Approximate values from a learned model for possibly hypothetical materials (not first-principles results).

With ML-DFT-r2SCAN, we obtain for Sc₄RuCu₃ (P4/mmm) an ε_2 at 633 nm of 12.
With ML-DFT-r2SCAN, we obtain for Ca₂ScHfBi₄ (P2/m) an ε_2 at 633 nm of 11.
With ML-DFT-r2SCAN, we obtain for AlVGaCu₈Tc (C2/m) an ε_2 at 633 nm of 26.
Calculations on NbV₄Fe₅ (P4/mmm) with ML-DFT-r2SCAN yield an ε_2 at 633 nm of 19.
Calculations on MgAl₂₄Sn₉B₂ (P4₂/nnm) with ML-DFT-r2SCAN yield an ε_2 at 633 nm of 34.
Calculations on Sr₂Pd₄Be₃As (P-62m) with ML-DFT-r2SCAN yield an ε_2 at 633 nm of 14.
With ML-DFT-r2SCAN, we obtain for ZrTi₃Sn₄Se₈ (P6₃/mmc) an ε_2 at 633 nm of 13.
With ML-DFT-r2SCAN, we obtain for Y₃RhPt₂In₂Sn (P1) an ε_2 at 633 nm of 16.
Calculations on V₂Ga (I4/mcm) with ML-DFT-r2SCAN yield an ε_2 at 633 nm of 27.
With ML-DFT-r2SCAN, we obtain for HfFe₄Pt (P4₂22) an ε_2 at 633 nm of 26.
With ML-DFT-r2SCAN, we obtain for Mg₂Ag₉Ge (P4/mmm) an ε_2 at 633 nm of 7.
Calculations on Y₁₆Zn₄Te₁₅H₅ (P-3m1) with ML-r²SCAN+rVV10 yield an ε_2 at 633 nm of 5.
Calculations on WRe₄OsC₃ (Cmc2₁) with ML-DFT-r2SCAN yield an ε_2 at 633 nm of 23.
Calculations on LaRhIn (P-62m) with ML-DFT-r2SCAN yield an ε_2 at 633 nm of 18.
Calculations on InGe (Pnma) with ML-DFT-r2SCAN yield an ε_2 at 633 nm of 38.
With ML-DFT-r2SCAN, we obtain for La3Y2Zn5Cu3O7 (R-3m) an ε_2 at 633 nm of 7.
Calculations on Sc₂Ga₈Ni₆Ge₁₃ (P-43m) with ML-DFT-r2SCAN yield an ε_2 at 633 nm of 29.
Calculations on SrSc₂Ag₆ (P6/mmm) with ML-DFT-r2SCAN yield an ε_2 at 633 nm of 11.
With ML-DFT-r2SCAN, we obtain for Zr₂TiZnN (P-6m2) an ε_2 at 633 nm of 21.
With ML-r²SCAN+rVV10, we obtain for Co₃IrSe₈ (C2/m) an ε_2 at 633 nm of 16.
With ML-DFT-r2SCAN, we obtain for Mg₆Au₂Al (Immm) an ε_2 at 633 nm of 16.
Calculations on YSi4 (Imma) with ML-DFT-r2SCAN yield an ε_2 at 633 nm of 31.
Calculations on Mg₃Ir₂Ni₄ (C2/m) with ML-DFT-r2SCAN yield an ε_2 at 633 nm of 23.
Calculations on O₂MnRuSi₂ (P-4m2) with ML-DFT-r2SCAN yield an ε_2 at 633 nm of 10.
With ML-DFT-r2SCAN, we obtain for Zr6Zn5Al (Immm) an ε_2 at 633 nm of 27.
With ML-DFT-r2SCAN, we obtain for Sc₅NbVNi₂PtRh₂ (F-43m) an ε_2 at 633 nm of 18.
With ML-DFT-r2SCAN, we obtain for LaMnPt2 (I4/mmm) an ε_2 at 633 nm of 19.
With ML-r²SCAN+U, we obtain for RbBa₄Mn₆O₁₅ (Im-3m) an ε_2 at 633 nm of 2.
Calculations on HfTi₃ (P6₃/mmc) with ML-DFT-r2SCAN yield an ε_2 at 633 nm of 30.
With ML-DFT-r2SCAN, we obtain for La2Cu3Al (Imm2) an ε_2 at 633 nm of 14.
With ML-DFT-r2SCAN, we obtain for LaAl₂₀Cr₃Rh₂ (P-42m) an ε_2 at 633 nm of 31.
With ML-r²SCAN+rVV10, we obtain for Ba2Zn4Pd2O (I4/mmm) an ε_2 at 633 nm of 10.